Machine-learning estimates, not calculations

At the ML-predicted r2SCAN+rVV10 level, Fm3̄m nickel disilicide (110) grown on Pm3̄m TiTc(111) shows a W_sep of 4.5 J m-2.
According to ML-predicted r2SCAN+rVV10, strontium(001)/titanium disilicide (001) (C54 type) (remark: this method has passed no lab check, and failed one on pairs that react) has a W_sep of 1.4 J m-2.
At the ML-predicted r2SCAN+rVV10 level, Pmmn Cu₃Al(021) grown on P6̄2m CaAgP(101̄0) (remark: this method failed a lab check: work of separation) shows a W_sep of 2.1 J m-2.
At the ML-predicted r2SCAN+rVV10 level, tungsten(110)/rock salt-structured hafnium nitride (001) (remark: this method has passed no lab check, and failed one on pairs that react) shows a W_sep of 3.8 J m-2.